Machine-learning estimates, not calculations

Q: What does ML-predicted HSE06 give for P at a site normally held by Si adjacent to Li at an interstitial site in beta-Si3N4 (remark: shallow levels aren't counted)?
A: The position of the +2/0 level above the VBM is 2.83 eV.

Task: estimate the ML-estimated HSE06 result for the first-neighbour pair formed by substitutional N on the O site and a single Si atom replacing O in α-quartz SiO2 (P3221).
Answer: binding energy (positive if they attract) (N_O(-1) + Si_O(0) → N_O–Si_O(-1)) 1.45 eV